Rough figures, taken from calculations and perturbed at random

According to approximate DFT (r2SCAN), copper diffusing interstitially in rock-salt magnesium monoxide (q = +1) has a migration barrier (in all three dimensions) of 0.17 eV. At the approximate hybrid DFT (HSE06) level, the complex formed by arsenic on the silicon site and nitrogen in an interstitial position (As_Si–N_i) in 4H-carborundum in P63mc (remark: N_i can rearrange into a lower defect) shows a binding energy (positive if they attract) (As_Si(+1) + N_i(+1) → As_Si–N_i(+2)) of -0.49 eV. At the approximate hybrid DFT (HSE06) level, tungsten diffusing interstitially in ordered zinc-blende SiGe (q = 0) (remark: At the highest saddle the closed shell isn't the lowest electronic state; If the spin changes on the way, to 2 unpaired electrons, the barrier in r2SCAN could be as low as 2.16 eV; If the spin changes on the way, to 2 unpaired electrons, the barrier in HSE06 could be as low as 2.18 eV; If the spin changes on the way, to 4 unpaired electrons, the barrier in r2SCAN in the smaller cell could be as low as 2.20 eV) shows a migration barrier (in all three dimensions) of 2.78 eV. At the approximate DFT (r2SCAN) level, nickel diffusing interstitially in bixbyite yttrium sesquioxide (q = 0) shows a migration barrier (in all three dimensions) of 1.71 eV. According to approximate hybrid DFT (HSE06), the complex formed by sulfur on the oxygen site and strontium on the hafnium site (SO–SrHf) in monoclinic hafnium(IV) oxide has a transition level above valence band (+2/0) of 1.81 eV. At the approximate hybrid DFT (HSE06) level, the complex formed by carbon on the oxygen site and copper in an interstitial position (C_O–Cu_i) in sapphire (aluminum(III) oxide) (remark: C_O–Cu_i(+5) can rearrange into a lower defect; C_O–Cu_i(+5) may not be converged; the host may rearrange around C_O–Cu_i(+5); a level of C_O–Cu_i may be missing) shows a binding energy (positive if they attract) (C_O(+3) + Cu_i(+2) → C_O–Cu_i(+5)) of -0.63 eV. At the approximate hybrid DFT (HSE06) level, the complex formed by magnesium on the gallium site and zinc on the gallium site (MgGa–ZnGa) in zinc-blende gallium monoarsenide in F-43m shows a binding energy (positive if they attract) (Mg_Ga(-1) + Zn_Ga(-1) → Mg_Ga–Zn_Ga(-2)) of 0.28 eV. At the approximate hybrid DFT (HSE06) level, the complex formed by beryllium on the gallium site and lithium in an interstitial position (Be_Ga–Li_i) in wurtzite gallium mononitride in P63mc shows a binding energy (positive if they attract) (Fermi level at the conduction band's bottom) of 1.23 eV. At the approximate hybrid DFT (HSE06) level, the complex formed by germanium on the lanthanum site and a lanthanum vacancy (GeLa–VLa) in hexagonal lanthanum sesquioxide (remark: Ge_La–v_La can rearrange into a lower defect) shows a binding energy (positive if they attract) (Ge_La(+1) + v_La(-3) → Ge_La–v_La(-2)) of 1.19 eV. At the approximate hybrid DFT (HSE06) level, nitrogen on the oxygen site (NO) in monoclinic hafnium zirconate in Pc (an ordered alloy) (remark: the host may rearrange around N_O(+7); N_O(+7) may not be converged; the host may rearrange around N_O(+5); N_O(+5) may not be converged) shows a transition level above valence band (+7/+5) of 0.33 eV. At the approximate DFT (r2SCAN) level, V_C-mediated Al_C diffusion in diamond-cubic carbon (q = -2, unpaired electrons: 1) (remark: The r2SCAN search in the smaller supercell gave a path whose top lies 0.2 eV above this path's highest saddle in that same cell) shows a migration barrier (in all three dimensions) of 7.23 eV. According to approximate hybrid DFT (HSE06), N on S's site next to O on S's site in 2H-WS2 in P63/mmc (remark: N_S–O_S(0) has its parts in two layers) has a binding energy (positive if they attract) (N_S(0) + O_S(0) → N_S–O_S(0)) of -0.42 eV. At the approximate hybrid DFT (HSE06) level, a gallium vacancy (VGa) in zinc-blende gallium monophosphide (remark: v_Ga can rearrange into a lower defect) shows a transition level below conduction band (-2/-3) of 1.06 eV. According to approximate hybrid DFT (HSE06), the complex formed by carbon on the oxygen site and yttrium on the zirconium site (CO–YZr) in monoclinic zirconium(IV) oxide in P21/c has a binding energy (positive if they attract) (C_O(0) + Y_Zr(-1) → C_O–Y_Zr(-1)) of 0.03 eV. At the approximate hybrid DFT (HSE06) level, the complex formed by fluorine on the oxygen site and a gallium vacancy (FO–VGa) in beta-gallium sesquioxide in C2/m shows a transition level above valence band (0/-1) of 0.97 eV. At the approximate hybrid DFT (HSE06) level, the complex formed by a substitutional gallium dopant and a substitutional tin dopant (GaSi–SnSi) in c-elemental silicon shows a binding energy (positive if they attract) (Ga_Si(-1) + Sn_Si(0) + h⁺ → Ga_Si–Sn_Si(0)) of 0.33 eV. According to approximate DFT (r2SCAN), V_Ge-mediated Nb_Ge diffusion in rutile germanium(IV) oxide (q = -3) has a migration barrier (along [0 0 1]) of 3.73 eV. At the approximate DFT (r2SCAN) level, Pd migration by the interstitial mechanism in BeO in P63mc (wurtzite, charge 0) shows a migration barrier (within the (0 0 1) plane) of 0.61 eV. At the approximate hybrid DFT (HSE06) level, the complex formed by carbon on the nitrogen site and germanium on the silicon site (CN–GeSi) in β-trisilicon tetranitride shows a binding energy (positive if they attract) (C_N(0) + Ge_Si(0) → C_N–Ge_Si(0)) of 0.13 eV. At the approximate hybrid DFT (HSE06) level, the complex formed by lithium on the aluminum site and zinc on the aluminum site (LiAl–ZnAl) in wurtzite aluminium nitride shows a binding energy (positive if they attract) (Li_Al(+1) + Zn_Al(0) → Li_Al–Zn_Al(+1)) of 0.02 eV. At the approximate hybrid DFT (HSE06) level, V_S-mediated O_S diffusion in bulk 2H-moly disulfide (q = 0) (remark: At the highest saddle the closed shell isn't the lowest electronic state; If the spin changes on the way, to 2 unpaired electrons, the barrier in r2SCAN could be as low as 2.74 eV; If the spin changes on the way, to 2 unpaired electrons, the barrier in HSE06 could be as low as 2.54 eV) shows a migration barrier (within the (0 0 1) plane) of 2.92 eV. According to approximate hybrid DFT (HSE06), oxygen on the arsenic site (OAs) in B3 aluminium arsenide has a transition level above valence band (+1/0) of 1.86 eV. According to approximate hybrid DFT (HSE06), the complex formed by sulfur on the oxygen site and a zinc vacancy (SO–VZn) in wurtzite zinc monoxide in P63mc (remark: S_O–v_Zn can rearrange into a lower defect) has a binding energy (positive if they attract) (between neutral defects) of 1.93 eV. At the approximate hybrid DFT (HSE06) level, the complex formed by carbon on the oxygen site and molybdenum on the indium site (CO–MoIn) in bixbyite diindium trioxide (remark: C_O–Mo_In(+6) has rearranged away from the named sites; C_O–Mo_In(+6) may not be converged; the host may rearrange around C_O–Mo_In(+6); the host may rearrange around C_O(+4); a level of C_O–Mo_In may be missing) shows a binding energy (positive if they attract) (C_O(+4) + Mo_In(+2) → C_O–Mo_In(+6)) of -2.81 eV.